Rough figures, taken from calculations and perturbed at random

ZrN (Fm-3m), Al_Zr with a neighbouring V_Zr, rock-salt by approximate r2SCAN (remark: The lowest form has the vacancy as far from the guest as the definition allows, so they may repel, and be kept together only by the definition) → migration barrier (in all three dimensions) 4.5 eV
ZrO2, +3 state of Al atom at an interstitial site, monoclinic by approximate HSE06 → migration barrier (within the (1 0 0) plane) 2.9 eV
GaSb, mobile interstitial Si, q = 0, zinc-blende by approximate r2SCAN → migration energy (in all three dimensions) 0.31 eV
InP (F-43m), vacancy-mediated Se diffusion, zinc-blende, on P's site, paired with a vacancy of P, charge 0 by approximate r2SCAN → migration barrier (in all three dimensions) 2.32 eV
YOF (R-3m), +4 state of the interstitial Zr atom, rhombohedral by approximate r2SCAN (remark: In r2SCAN the search met a form with two or more host atoms on other elements' sites, 3.4 eV under the path's top; The lowest form's or the saddle's largest moves, in the smaller cell and then in HSE06, add up to over 0.8 Å, so HSE06's value is less sure) → migration barrier (within the (0 0 1) plane) 3.35 eV
GeO2 (P42/mnm), +2 state of diffusing Si interstitials, rutile by approximate r2SCAN (remark: At the lowest form or the saddle a carrier is only weakly bound, and spreads over much of the supercell) → migration enthalpy (along [0 0 1]) 1.82 eV
SnO2, diffusing Ru interstitials [+3], rutile, unpaired electrons: 1 by approximate HSE06 (remark: r2SCAN's barrier changed by -0.32 eV from the smaller supercell to the larger, so it may not be converged in the cell's size; If the spin changes on the way, to 3 unpaired electrons, the barrier in r2SCAN could be as low as 1.95 eV; If the spin changes on the way, to 3 unpaired electrons, the barrier in HSE06 could be as low as 2.03 eV) → migration barrier (along [1 -1 0]) 2.65 eV
TiO2, Mg_Ti + V_Ti complex carrying total charge -6, anatase by approximate r2SCAN (remark: The guest and the vacancy have formal charges of one sign, so they may repel, and be kept together only by the definition) → migration barrier (along [0 1 0]) 1.69 eV
BAs, C(i)^0, zinc-blende, unpaired electrons: 2 by approximate r2SCAN (remark: If the spin changes on the way, to 0 unpaired electrons, the barrier in r2SCAN could be as low as 0.84 eV; If the spin changes on the way, to 0 unpaired electrons, the barrier in HSE06 could be as low as 0.78 eV) → migration energy (in all three dimensions) 1.08 eV
ZrSiO4 (I41/amd), migration of interstitial iron, zircon-type, charge +3, unpaired electrons: 5 by approximate r2SCAN → migration barrier (along [0 0 1]) 0.11 eV
WSe2 (P63/mmc), interstitial N atoms, q = -1, bulk 2H by approximate r2SCAN → rate-limiting migration barrier (within the (0 0 1) plane) 2.48 eV
ZnS (F-43m), +3 state of interstitially diffusing La, zinc-blende by approximate r2SCAN → energy barrier for diffusion (excluding formation) (in all three dimensions) 0.61 eV
SiC (P63mc), migration of interstitial Sb, 4H, charge +3 by approximate r2SCAN → migration barrier (within the (0 0 1) plane) 3.26 eV
Sc2O3, interstitially diffusing Ni with charge 0, bixbyite by approximate r2SCAN → migration barrier (in all three dimensions) 0.4 eV
HfO2 (Pca21), As in interstitial configuration in charge state -1, polar orthorhombic by approximate HSE06 → energy barrier for diffusion (excluding formation) (along [1 0 0]) 0.82 eV
wurtzite BeO, +3 state of Ga on interstitial sites by approximate r2SCAN → migration barrier (within the (0 0 1) plane) 1.9 eV